## Si18.3Y13.9La7.5O43.4N16.9 glass
ML-r²SCAN results
remark: a learned potential made the glass
static dielectric constant: 15.2

## amorphous Al57Si22Bi21 oxide
ML-r²SCAN results
remark: a learned potential made the glass
static dielectric constant: 10.1

## amorphous Al76Si13W11 oxynitride with 35% N
ML-r²SCAN results
remark: a learned potential made the glass
static dielectric constant: 9.8

## amorphous Li54Ga46 oxide
ML-r²SCAN results
remark: a learned potential made the glass
static dielectric constant: 9.8

## W-Al-La-Sc-O glass (cation ratio W:Al:La:Sc = 44:36:12:8)
ML-r²SCAN results
remark: a learned potential made the glass
static dielectric constant: 10.6

## La-N-H-Hf glass (17 at.% N, 17 at.% H and 9 at.% Hf, balance La, 2.728 g/cm3)
ML-r²SCAN results
remark: a learned potential made the glass
static dielectric constant: 17.8

## Si28.6Nb5.3Ca1.4O50.5N14.2 glass
ML-r²SCAN results
remark: a learned potential made the glass
static dielectric constant: 6.71

## Ba33.8Hf11.3O52.2N2.7 glass
ML-r²SCAN results
remark: a learned potential made the glass
static dielectric constant: 16.5

## (Si0.63Ge0.37)O2 glass
ML-r²SCAN results
remark: a learned potential made the glass
static dielectric constant: 4.37

## amorphous Si76Ni13Mo11 oxynitride with 75% N
ML-r²SCAN results
remark: a learned potential made the glass
static dielectric constant: 9.8

## amorphous Sn71Ga14Zn9In6 oxide
ML-r²SCAN results
remark: a learned potential made the glass
static dielectric constant: 14.4

## amorphous Bi31Te59Se10
ML-r²SCAN results
remark: a learned potential made the glass
static dielectric constant: 35.8

## In-Sn-W-Ge-O glass (cation ratio In:Sn:W:Ge = 48:30:13:9)
ML-r²SCAN results
remark: a learned potential made the glass
static dielectric constant: 15.1

## Zn-Si-W-O glass (cation ratio Zn:Si:W = 52:25:23)
ML-r²SCAN results
remark: a learned potential made the glass
static dielectric constant: 9.4

## Si-La-O glass (cation ratio Si:La = 96:4)
ML-r²SCAN results
remark: a learned potential made the glass
static dielectric constant: 4.29

## Si32.6Zr4.2Al1.5O33.3N28.4 glass
ML-r²SCAN results
remark: a learned potential made the glass
static dielectric constant: 7.6

## Hf22.3Si13.7O48N16 glass
ML-r²SCAN results
remark: a learned potential made the glass
static dielectric constant: 14.3

## Al-Mg-Ti-O glass (cation ratio Al:Mg:Ti = 66:19:15)
ML-r²SCAN results
remark: a learned potential made the glass
static dielectric constant: 10.7

## Ti23.8Te12.8O43.7N19.7 glass
ML-r²SCAN results
remark: a learned potential made the glass
static dielectric constant: 29.6

## Nb-B-O glass (cation ratio Nb:B = 95:5)
ML-r²SCAN results
remark: a learned potential made the glass
static dielectric constant: 23.4

## Ni-Cr-H-Ge glass (23 at.% Cr, 17 at.% H and 10 at.% Ge, balance Ni, 1.914 g/cm3)
ML-r²SCAN results
remark: a learned potential made the glass
static dielectric constant: 14.8

## Sr-Al-W-O glass (cation ratio Sr:Al:W = 43:43:14)
ML-r²SCAN results
remark: a learned potential made the glass
static dielectric constant: 10.5

## Al0.85Ca0.15O0.683N0.495 glass
ML-r²SCAN results
remark: a learned potential made the glass
static dielectric constant: 10.1

## amorphous Al67Hf26Nb7 oxide
ML-r²SCAN results
remark: a learned potential made the glass
static dielectric constant: 12.4

## amorphous Hf55La31Co10Al4 oxide
ML-r²SCAN results
remark: a learned potential made the glass
static dielectric constant: 20.7

## amorphous Zr92Al6La2 oxide
ML-r²SCAN results
remark: a learned potential made the glass
static dielectric constant: 23.4

## Sn-In-Si-O glass (cation ratio Sn:In:Si = 56:25:19)
ML-r²SCAN results
remark: a learned potential made the glass
static dielectric constant: 12.9

## La-B-Si-Zn-O glass (cation ratio La:B:Si:Zn = 32:28:21:19)
ML-r²SCAN results
remark: a learned potential made the glass
static dielectric constant: 12.5

## amorphous As43Ta9Ga9Hf39
ML-r²SCAN results
remark: a learned potential made the glass
static dielectric constant: 18.6

## Sb-Se-Si glass (33 at.% Se and 14 at.% Si, balance Sb)
ML-r²SCAN results
remark: a learned potential made the glass
static dielectric constant: 23.8

## amorphous Ta67Mg23Nb10 oxide
ML-r²SCAN results
remark: a learned potential made the glass
static dielectric constant: 17.6

## (Ti0.51Zr0.35Ge0.14)O2 glass
ML-r²SCAN results
remark: a learned potential made the glass
static dielectric constant: 22.7